Machine-learning estimates, not calculations

We ran surrogate r2SCAN+rVV10 on R-3m KDyS2(10-14) on R-3m RbTbS2(10-14) and found that its work of interfacial separation is 1.01 J m⁻².
We ran surrogate r2SCAN+rVV10 on I-43d Y2C3(100) on Fm-3m Co2FeAl(100) and found that its work of interfacial separation is 3.46 J m⁻².
We ran surrogate r2SCAN+rVV10 on a Rh$_{2}$P(100)/TaSi$_{2}$(10$\bar{1}$0) junction and found that its work of interfacial separation is 5.15 J m⁻².
When Fd-3m LuRh2(111) on Fd-3m YPt2(111) is calculated with surrogate r2SCAN+rVV10, the work of interfacial separation is 4.77 J m⁻².
When P-3m1 Ti2O(01-11) on P-3m1 SiTe2(01-11) is calculated with surrogate r2SCAN+rVV10, the work of interfacial separation is 2.34 J m⁻².
When an AlAs(110)/LaInO$_{3}$(110) junction is calculated with surrogate r2SCAN+rVV10, the work of interfacial separation is 1.54 J m⁻².
When a LaH$_{2}$(110)/InSe(0001) (P6$_{3}$/mmc) junction is calculated with surrogate r2SCAN+rVV10 (remark: this method failed a lab check: work of separation), the work of interfacial separation is 1.14 J m⁻².
When a Nb$_{3}$Ge(110)/Ag$_{2}$BaSnS$_{4}$(001) junction is calculated with surrogate r2SCAN+rVV10 (remark: this method failed a lab check: work of separation), the work of interfacial separation is 2.8 J m⁻².